Surrogate-model predictions

Compound, Functional, Remark, Work of separation [J/m²]
tetragonal InBi (102) deposited on cubic RuAl (100), ML-predicted r2SCAN+rVV10, -, 3.39
cubic RbAu (110) deposited on tetragonal ZrO2 (100), ML-predicted r2SCAN+rVV10, -, 0.72
cubic TaN (100) deposited on hexagonal NbAu2 (10-11), ML-predicted r2SCAN+rVV10, -, 2.67
cubic LaSn3 (110) deposited on rhombohedral TeO3 (01-12), ML-predicted r2SCAN+rVV10, this method failed a lab check: work of separation, 3.88
I4/mcm Zr2Si(211) on I-4 Zr3Te(110), ML-predicted r2SCAN+rVV10, -, 3.53
cubic Ag (111) deposited on cubic Co2MnAl (111), ML-predicted r2SCAN+rVV10, -, 2.81
cubic Co2MnSn (111) deposited on hexagonal Cr2AlC (0001), ML-predicted r2SCAN+rVV10, -, 5.19
hexagonal CrSb (0001) deposited on orthorhombic MoGe2 (001), ML-predicted r2SCAN+rVV10, -, 2.53
Ir (111) deposited on CoSi2 (110) (fluorite type), ML-predicted r2SCAN+rVV10, "this method has passed no lab check, and failed one on pairs that react", 4.49
cubic Mo (110) deposited on tetragonal IrO2 (100), ML-predicted r2SCAN+rVV10, -, 5.05
Cmcm HfGe2(010) on Pm-3m ZrRh3(100), ML-predicted r2SCAN+rVV10, -, 4.32
cubic GdSb (100) deposited on orthorhombic AlGaN2 (010) [wurtzite (10-10)], ML-predicted r2SCAN+rVV10, this method failed a lab check: work of separation, 1.52
P4/mmm Ba2Nb5O9(001) on Pa-3 PdAs2(100), ML-predicted r2SCAN+rVV10, -, 1.41
cubic RhSi (100) deposited on cubic NiSi2 (111), ML-predicted r2SCAN+rVV10, -, 2.35
orthorhombic Y3Ge5 (001) deposited on orthorhombic LaOS (201), ML-predicted r2SCAN+rVV10, this method failed a lab check: work of separation, 1.92
cubic Au (110) deposited on tetragonal CaCrO4 (100), ML-predicted r2SCAN+rVV10, this method failed a lab check: work of separation, 0.65
orthorhombic ZrSi (001) deposited on tetragonal Ti3Ge (101), ML-predicted r2SCAN+rVV10, -, 3.66
orthorhombic Pd3S (001) deposited on cubic CsHgF3 (110), ML-predicted r2SCAN+rVV10, this method failed a lab check: work of separation, 1.1
tetragonal CuAu (001) deposited on tetragonal W2B (001), ML-predicted r2SCAN+rVV10, -, 4.85
Fm-3m Co2MnGa(100) on I41/a SrMoO4(001), ML-predicted r2SCAN+rVV10, this method failed a lab check: work of separation, 1.62
tetragonal PdS (110) deposited on hexagonal BaAgP (10-10), ML-predicted r2SCAN+rVV10, -, 1.51
SnSe (010) (Cmcm) deposited on tetragonal SnO2 (110), ML-predicted r2SCAN+rVV10, -, 0.73
tetragonal CuGaSe2 (101) deposited on orthorhombic Ba2ZnSb2 (110), ML-predicted r2SCAN+rVV10, -, 0.69
R-3m PdCoO2(01-12) on Fd-3m ZnRh2O4(110), ML-predicted r2SCAN+rVV10, this method failed a lab check: work of separation, 1.81
P63/mmc Co(10-10) on P-1 HfZrO4(001) [baddeleyite (001)], ML-predicted r2SCAN+rVV10, this method failed a lab check: work of separation, 1.56
P4/mmm CuAu(001) on Cmce KO(110), ML-predicted r2SCAN+rVV10, this method failed a lab check: work of separation, 1.03
R-3m MoB2(01-12) on I-42d CuAlS2(101), ML-predicted r2SCAN+rVV10, this method failed a lab check: work of separation, 1.55
cubic KH (100) deposited on cubic BAs (110), ML-predicted r2SCAN+rVV10, -, 0.38
cubic Nb (110) deposited on trigonal Zr5Te6 (10-10), ML-predicted r2SCAN+rVV10, -, 2.56
cubic LuMg (100) deposited on cubic Al (111), ML-predicted r2SCAN+rVV10, -, 2.59
I4/mcm Mo2B(001) on P63/mmc MnAs(10-10), ML-predicted r2SCAN+rVV10, -, 3.29
Sr(001) on SiO2(101) (α-cristobalite structure), ML-predicted r2SCAN+rVV10, this method failed a lab check: a work of adhesion's change between two substrates, 0.31